compound  symmetry  case  method  E_vac − E_VBM [eV]
SnP2O3Cl8  P-1  (01-2) slab, from the bulk band edges  ML-r2SCAN+rVV10  7.6